Estimates, from a fitted model

# ML-estimated enthalpy of formation [eV/atom]; ML-estimated bulk modulus [GPa]; ML-estimated highest zone-centre phonon frequency [cm-1]; ML-estimated volume per atom [Å³]
B2GeO4 [Fd-3m]: -2.28 110 1189 9.37
K3RhCl6: -1.70 17.7 334 27.7
TbCoS3: -1.40 89 362 17.92
NaH2NO3: -0.90 20.3 2555 11.27
KAgTeO3: -1.19 31.2 675 17.91
Rb2H4Pd0.5Ca0.5 [P42/mnm]: -0.35 17.8 1442 19.91
YbIn2: -0.50 52 152 26.4
Ho3In4: -0.58 66 175 25.5
Co3P: -0.40 196 433 10.94
Ti3.2Zr1.8Sn3 [P63/mcm]: -0.60 107 295 20.1
ScB6BrO10: -2.76 84 1573 11.84
LaNb2CuS7Cl: -1.32 53 450 21.5
BaGa6: -0.32 54 226 22.0
As2Se2S: -0.17 17.0 326 25.1
FeAg2SiS4: -0.56 65 507 20.5
IrNi6Ti: -0.30 213 288 11.70
Re0.05Ta0.95 [#229]: -0.05 208 195 17.87
Li16.39Se0.03Si4: -0.25 28.1 450 16.02
Ag2MoO3: -1.18 107 721 13.30
Cd2Pd: -0.35 84 167 20.1
CsFe7: 0.10 75 319 16.02
Cd(GaH4)2: 0.10 10.2 2134 14.12
Fe2Ge5 [#127]: -0.04 120 292 15.03
Cs2KGdCl6: -2.48 18.9 264 34.5
Sm2B6Pt3: -0.69 191 864 12.61
Nb7.8Ni5.2: -0.18 210 320 15.08
NaCaN: -0.53 66 433 16.92
TiCuO3: -2.30 90 778 10.98
PtCuO2 [#53]: -0.68 174 667 11.60
CsReBr8: -0.73 10.8 283 33.9
LiCdN: -0.21 100 424 11.94
NbAl1.51Cu0.49: -0.46 158 463 15.32